Estimated by a model fitted to DFT

α-Ti₃AlC₂(0001) on top of β-Ta₂N(0001)
functional: ML-estimated r2SCAN+rVV10
interfacial work of separation: 6.16 J m⁻²

tetragonal yttrium disilicide (001) on top of orthorhombic Sr₂Sn(001)
functional: ML-estimated r2SCAN+rVV10
remark: this method failed a lab check: work of separation
interfacial work of separation: 1.18 J m⁻²

aluminum(001)/Mo-ended trimolybdenum silicide (001) (A15 type) interface
functional: ML-estimated r2SCAN+rVV10
remark: this method has passed no lab check, and failed one on pairs that react
interfacial work of separation: 3.81 J m⁻²

monoclinic molybdenum dioxide (100) on top of tetragonal lanthanum copper oxyselenide (100)
functional: ML-estimated r2SCAN+rVV10
remark: this method failed a lab check: work of separation
interfacial work of separation: 1.08 J m⁻²

cubic gallium nitride (110) on top of γ-Li₃PO₄(100)
functional: ML-estimated r2SCAN+rVV10
interfacial work of separation: 0.64 J m⁻²

magnesium(0001)/N-ended ditantalum nitride (1̄21̄1) (ε-Fe2N type) interface
functional: ML-estimated r2SCAN+rVV10
remark: this method has passed no lab check, and failed one on pairs that react
interfacial work of separation: 2.45 J m⁻²

P63/mmc ScTe(10-11) on Im-3m Cr(100)
functional: ML-estimated r2SCAN+rVV10
interfacial work of separation: 2.03 J m⁻²

cubic TiRu(111) on top of CaCu5-type YCo₅(0001)
functional: ML-estimated r2SCAN+rVV10
interfacial work of separation: 4.27 J m⁻²

P63/mmc C(0001) on R-3m RbSmSe2(0001)
functional: ML-estimated r2SCAN+rVV10
remark: this method failed a lab check: work of separation
interfacial work of separation: 0.21 J m⁻²

bct protactinium(110) on top of hexagonal LaGa₂(0001)
functional: ML-estimated r2SCAN+rVV10
interfacial work of separation: 2.94 J m⁻²

NaCl-type neodymium monosulfide (100) on top of tetragonal germanium dioxide (100)
functional: ML-estimated r2SCAN+rVV10
remark: this method failed a lab check: work of separation
interfacial work of separation: 1.52 J m⁻²

rhombohedral Bi₄Se₃(0001) on top of hexagonal molybdenum disulfide (0001)
functional: ML-estimated r2SCAN+rVV10
remark: this method failed a lab check: work of separation
interfacial work of separation: 0.32 J m⁻²